Estimated by a model fitted to DFT

Compound & Theory & Remark & Reversible work per unit area to separate the interface into two free surfaces [J/m²] \\
\hline
iridium monosilicide (011)–nickel (111) interface & surrogate r2SCAN+rVV10 & this method has passed no lab check, and failed one on pairs that react & 3.75 \\